Estimates from a network trained on simulations (not calculations)

Task: estimate the ML-DD-RSH-CAM result for a Fe-for-In substitution (Fe(In)) in lanthanum indium oxide La3InO6 [Cmc21, no. 36] (remark: further charges may be stable).
Answer: (0/-) defect level above the top of the valence band 3.95 eV

Q: What does ML-r2SCAN+rVV10 give for an Au(110) contact to single-layer SnO?
A: The unrelaxed W_sep is 1.25 J m-2.

Task: estimate the ML-DFT (r2SCAN) result for Fe4SnAs3 [Imm2].
Answer: bulk modulus K 88 GPa

Task: estimate the ML-HSE06 with spin-orbit coupling where it matters, over all directions result for CH4N3Rb [Pnma].
Answer: average electron effective mass 1.17 m_e